formula & symmetry & theory & E$_f$ [eV atom⁻¹] \\
\hline
tetragonal SrTe$_2$Al$_2$ & I4/mmm & ML-r2SCAN & -0.76 \\
orthorhombic NbMnCoIr & Pmmm & ML-r2SCAN & -0.32 \\
monoclinic HfAg$_5$ & C2/m & ML-r2SCAN & 0.03 \\
Dy4Sc7Co2SnTe5 & P1 & ML-optB86b-vdW & -0.92 \\